At the ML-r2SCAN+U level, Pd2Co2ClF7 (P21/m) (remark: without LO-TO splitting) shows a top optical phonon of 534 cm-1.

At the ML-r2SCAN level, GaRh3 (Pm-3m) (remark: without LO-TO splitting) shows a top optical phonon of 217 cm-1.

At the ML-r2SCAN level, LaB2 (P6/mmm) (remark: without LO-TO splitting) shows a top optical phonon of 595 cm-1.

According to ML-r2SCAN+U, K3MoO5 (P-3m1) (remark: without LO-TO splitting) has a top optical phonon of 932 cm-1.

According to ML-r2SCAN, Ga2P2H3F9 (R-3) (remark: without LO-TO splitting) has a top optical phonon of 2312 cm-1.

According to ML-PBEsol+U, Na4MgTeO6 (C2) (remark: without LO-TO splitting) has a top optical phonon of 618 cm-1.

According to ML-r2SCAN+U, CoPtCrO6 (C2/c) (remark: without LO-TO splitting) has a top optical phonon of 666 cm-1.

According to ML-r2SCAN, Na3Y2TiSe6 (P-3m1) (remark: without LO-TO splitting) has a top optical phonon of 245 cm-1.

At the ML-r2SCANh level, RbReS4 (I41/a) (remark: without LO-TO splitting) shows a top optical phonon of 536 cm-1.

According to ML-r2SCAN+rVV10, Ba3MgRh8S16 (Fd-3m) (remark: without LO-TO splitting) has a top optical phonon of 389 cm-1.

At the ML-r2SCAN+rVV10 level, CsAuBr4 (P21/c) (remark: without LO-TO splitting) shows a top optical phonon of 248 cm-1.

According to ML-r2SCAN, NaAlPo2 (I4/mcm) (remark: without LO-TO splitting) has a top optical phonon of 306 cm-1.